A fitted model's guesses (not first-principles results):

monoclinic CaAg2Al3(10-4) surface (P2/m, #10) by ML-r2SCAN meta-GGA -> surface energy 1.00 J/m2
Cu2MgSiSe3S (Cm), F on Se's site, in the growth that favours it most by ML-r²SCAN with HSE06 band edges (remark: further charges may be stable) -> formation energy with Fermi level in mid gap 2.13 eV
NbAs(001)/Ca2ZnN2(001) contact by ML-r²SCAN+rVV10 with HSE06 band edges (remark: this method failed a lab check) -> electron barrier 0.51 eV
hexagonal Sr2CuSiI (P6_3/mmc, #194) by ML-r²SCAN+rVV10 -> shear modulus 24.7 GPa
Li3Mg3NbZnO8 (Fddd) by ML-r2SCAN meta-GGA -> estimated band gap 3.78 eV
monoclinic Ba8AlSn2 (C2/m, #12) by ML-r2SCAN meta-GGA -> energy of formation -0.41 eV/atom
cubic HgZn3Te4 (P-43m, #215), Zn diffusion via vacancies, ion charge: 2, path: the easiest by ML-r²SCAN+rVV10 on a learned potential's paths -> migration barrier 1.29 eV
amorphous SiO2/HfO2 with a mixed-oxide dipole layer (75% Ac, 25% Sm) by ML-r2SCAN meta-GGA (remark: a learned potential made the glass; this method failed a lab check; the HfO2 is largely crystalline) -> threshold shift -0.575 V
In0.5Ga0.5As0.9375P0.0625/InxAl1−xAs (x = 0.9375) interface, (001) orientation, at the in-plane lattice constant of GaAs by ML-HSE06 + spin-orbit coupling (remark: this method failed a lab check) -> hole barrier from the first layer into the second -0.15 eV
tetragonal MnPtO2 (P4_2/mmc, #131) by ML-r²SCAN+rVV10 -> bulk modulus 164 GPa
Al3Sc(111)–Ta-terminated TaB2(0001) (aluminium diboride type) interface by ML-r²SCAN+rVV10 (remark: this method failed a lab check) -> work of separation 4.07 J/m²
orthorhombic CaLa4Bi5 (Immm, #71) by ML-r²SCAN+rVV10 -> energy of formation -1.19 eV/atom
tetragonal Mg4Pt15Bi (P4/mmm, #123), interchange of one Mg atom and one Bi atom, charge: 0 by ML-r2SCAN meta-GGA -> energy to exchange two nearby atoms -0.25 eV
In0.5625Al0.0625Ga0.375As/AlAs1−xSbx (x = 0.375) interface, (001) orientation, at the in-plane lattice constant of GaSb by ML-HSE06 + spin-orbit coupling (remark: this method failed a lab check) -> hole barrier from the first layer into the second 0.09 eV
tetragonal thorium nitride bromide (P4/nmm, #129), Mn substituting for Th (Mn_Th) by ML-HSE06 hybrid DFT (remark: further charges may be stable) -> transition level above valence band (+1/0) 0.17 eV
triclinic Ba3TbRhO6 (P-1, #2), O diffusion via vacancies, ion charge: -2, path: the easiest by ML-HSE06 on a learned potential's paths -> migration barrier 0.99 eV
La2AlGa (P4/nmm), (201) surface by ML-r2SCAN meta-GGA -> work function 3.15 eV
monoclinic Mg2Ru2Si(11-1) surface (C2/c, #15) by ML-r2SCAN meta-GGA -> adsorption energy of H by r2SCAN -0.83 eV
monoclinic germanium diselenide (P2_1/c, #14), N substituting for Se (N_Se), in the growth regime where the defect forms most readily by ML-r²SCAN+rVV10 with HSE06 band edges (remark: further charges may be stable) -> formation energy with Fermi level in mid gap 2.44 eV
a-Cu68Zr32 by ML-r2SCAN meta-GGA (remark: a learned potential made the glass) -> density 7.89 g/cm³
CaCuCo2F8 (Cmmm) by ML-r²SCAN+U -> hole mass 11.0 m_e
CaZn5Au2 (Immm), (100) surface by ML-r2SCAN meta-GGA -> work function 3.99 eV
bilayer TaCoTe4 by ML-r²SCAN+rVV10 (remark: this method failed a lab check) -> work of separation 0.357 J/m²
hexagonal ScHfPt6(20-21) surface (P6_3/mmc, #194) by ML-DFT (PBEsol) -> work function 4.83 eV
monoclinic LaRhMoO6 (C2/m, #12) by ML-r²SCAN+U -> static permittivity 22.3
tetragonal KNaMgSnSe4 (I-4, #82) by ML-r2SCAN meta-GGA -> shear modulus 10.1 GPa
monoclinic Ca2GaFeIr (P2, #3) by ML-r2SCAN meta-GGA -> estimated band gap 0.00 eV
triclinic Ti2O(PO4)2·2H2O (P-1, #2) by ML-r2SCAN meta-GGA -> mean electron mass 11.7 m_e
orthorhombic Cs2GeAs2 (Ibam, #72) by ML-r²SCAN+rVV10 -> mean electron mass 1.23 m_e
melt-quenched amorphous 81.3HfO2-9.9Al2O3-8.8TiO2 (mol%) by ML-r²SCAN with HSE06's shift (remark: a learned potential made the glass; this method failed a lab check) -> estimated Tauc gap 4.41 eV
monoclinic Ca2Hf3O8 (Pm, #6) by ML-r2SCAN meta-GGA -> electronic permittivity 3.90
monoclinic Cu3GePdPt3O12 (P2_1/m, #11) by ML-r²SCAN, averaged at 300 K, over all directions -> mean hole mass 4.1 mₑ